Surrogate-model predictions

rhombohedral MoB2(10-14) covered by cubic Pt(100) by surrogate r2SCAN+rVV10 -> ideal work of separation (W_sep) 4.48 J m-2
Sr2TiO4(001) (K2NiF4 structure) with a Ce(001) overlayer by surrogate r2SCAN+rVV10 (remark: this method failed a lab check: a work of adhesion's change between two substrates) -> separation work 1.48 J m-2